{"formula": "ZnAl8", "sg": "I4/mmm", "xc": "ML-DFT-r2SCAN", "shear modulus of elasticity [GPa]": 40.1}
{"formula": "Hf2Zr2Ti2Fe9Ni9", "sg": "P4mm", "xc": "ML-DFT-r2SCAN", "shear modulus of elasticity [GPa]": 60}
{"formula": "ScNb3Ru4", "sg": "Pmmm", "xc": "ML-r2SCAN+rVV10", "shear modulus of elasticity [GPa]": 77}
{"formula": "Hf5Al", "sg": "P-62m", "xc": "ML-DFT-r2SCAN", "shear modulus of elasticity [GPa]": 59}
{"formula": "Ca5Zr2Ir2O12", "sg": "P1", "xc": "ML-DFT-r2SCAN", "shear modulus of elasticity [GPa]": 59}
{"formula": "Sr18Ni13O42", "sg": "P1", "xc": "ML-r2SCAN+U", "shear modulus of elasticity [GPa]": 53}
{"formula": "Y8Al2Ni15Ge11", "sg": "Immm", "xc": "ML-DFT-r2SCAN", "shear modulus of elasticity [GPa]": 67}
{"formula": "BaW3O10", "sg": "P-4c2", "xc": "ML-DFT-r2SCAN", "shear modulus of elasticity [GPa]": 44.4}
{"formula": "TaH22C8NO8", "sg": "P-1", "xc": "ML-r2SCAN+rVV10", "shear modulus of elasticity [GPa]": 8.3}
{"formula": "Te5Se2", "sg": "P-4m2", "xc": "ML-DFT-r2SCAN", "shear modulus of elasticity [GPa]": 7.7}
{"formula": "YHfTe3", "sg": "C2/m", "xc": "ML-r2SCAN+rVV10", "shear modulus of elasticity [GPa]": 28.9}
{"formula": "LiTiPS5", "sg": "P-1", "xc": "ML-DFT-r2SCAN", "shear modulus of elasticity [GPa]": 9.2}
{"formula": "Ni8Ba7CuO16", "sg": "P1", "xc": "ML-DFT-r2SCAN", "shear modulus of elasticity [GPa]": 39.0}
{"formula": "RbBaHf6N9", "sg": "Imm2", "xc": "ML-DFT-r2SCAN", "shear modulus of elasticity [GPa]": 66}
{"formula": "La3Mg2Si2Ir12Pt4", "sg": "Cmmm", "xc": "ML-DFT-r2SCAN", "shear modulus of elasticity [GPa]": 92}
{"formula": "Mg2Sr2Cu3HgO8", "sg": "P4/mmm", "xc": "ML-DFT-r2SCAN", "shear modulus of elasticity [GPa]": 51}
{"formula": "Sn2WAu", "sg": "Fm-3m", "xc": "ML-DFT-r2SCAN", "shear modulus of elasticity [GPa]": 27.8}
{"formula": "Ca3Cd6Sb2O14", "sg": "Fm-3m", "xc": "ML-DFT-r2SCAN", "shear modulus of elasticity [GPa]": 48.7}
{"formula": "Ge3C2N", "sg": "P-62m", "xc": "ML-DFT-r2SCAN", "shear modulus of elasticity [GPa]": 87}
{"formula": "Be6BO6N", "sg": "R3m", "xc": "ML-DFT-r2SCAN", "shear modulus of elasticity [GPa]": 182}
{"formula": "BaRh3Si2", "sg": "Imma", "xc": "ML-DFT-r2SCAN", "shear modulus of elasticity [GPa]": 76}
{"formula": "Ca4Ag2N", "sg": "I41/amd", "xc": "ML-DFT-r2SCAN", "shear modulus of elasticity [GPa]": 22.8}
{"formula": "Gd2ZnO4", "sg": "C2/m", "xc": "ML-DFT-r2SCAN", "shear modulus of elasticity [GPa]": 51}
{"formula": "VZnAl2", "sg": "R-3", "xc": "ML-DFT-r2SCAN", "shear modulus of elasticity [GPa]": 78}
{"formula": "SrHfSi2O7", "sg": "C2", "xc": "ML-DFT-r2SCAN", "shear modulus of elasticity [GPa]": 69}
{"formula": "K2La2Te3Se", "sg": "P1", "xc": "ML-r2SCAN+rVV10", "shear modulus of elasticity [GPa]": 17.6}
{"formula": "K2YPd5P2", "sg": "I4/mmm", "xc": "ML-DFT-r2SCAN", "shear modulus of elasticity [GPa]": 21.4}
{"formula": "Ti4Ir7Ru6", "sg": "Im-3m", "xc": "ML-DFT-r2SCAN", "shear modulus of elasticity [GPa]": 153}
{"formula": "Hf6Al3Ge4Si3Se2", "sg": "I-4m2", "xc": "ML-r2SCAN+rVV10", "shear modulus of elasticity [GPa]": 89}
{"formula": "WAlSn", "sg": "P3212", "xc": "ML-r2SCAN+rVV10", "shear modulus of elasticity [GPa]": 98}
{"formula": "Ge4Te5Se6S15", "sg": "P-62c", "xc": "ML-r2SCAN+rVV10", "shear modulus of elasticity [GPa]": 10.0}
{"formula": "Ca2InBS5", "sg": "Cmc21", "xc": "ML-DFT-r2SCAN", "shear modulus of elasticity [GPa]": 22.9}